Estimated by a model fitted to DFT

When monoclinic ScAl3N4(010) [wurtzite (11-20)] on top of monoclinic YTaO4(001) is calculated with surrogate r2SCAN+rVV10, the ideal work of separation (W_sep) is 2.8 J/m2.
We ran surrogate r2SCAN+rVV10 on Cmmm Ta5B6(010) on Fm-3m KBr(100) (remark: this method failed a lab check: work of separation) and found that its ideal work of separation (W_sep) is 0.5 J/m2.